Surrogate-model predictions for possibly hypothetical materials (not calculations):

ML-r2SCAN+rVV10 with HSE06 band edges run on bismuth(01-12) [R-3m] on a rubidium phosphide (0001) [P63/mmc] substrate (remark: this method failed a lab check) finished: n-type Schottky barrier = 0.20 eV
ML-r2SCAN+rVV10 run on Sb2OSe2 in P-1, at 300 K finished: κL (isotopically pure) = 1.67 W m⁻¹ K⁻¹
ML-r2SCAN+rVV10 with HSE06 band edges run on SiAsS in Pnna, no. 52, V_{Si}, in the growth that favours it most (remark: further charges may be stable) finished: formation energy with the Fermi level at midgap = 2.48 eV
an ML model of the study of adsorption in HSE06 (starting from r2SCAN's structures) run on (20-1) Co2Ir surface in Cm, no. 8 finished: S adsorption energy (HSE06) = -2.12 eV